Estimates from a network trained on simulations for known or invented materials

We ran ML-r²SCAN on a neutral C vacancy in HoWC2 (Pnma) (C-rich) and found that its formation energy E_f is 0.49 eV.
We ran ML-r2SCAN+rVV10 with HSE06 band edges on orthorhombic NiSb2(010)/SiO2(100) (I-42d) (remark: this method failed a lab check) and found that its electron barrier height is 3.41 eV.
We ran ML-r2SCAN+rVV10 on tetragonal Y8Cu5P (No. 82) and found that its ωp is 1.55 eV.
When amorphous Mg77Cr23 is calculated with ML-r²SCAN (remark: a learned potential made the glass), the density (d) is 2.57 g/cc.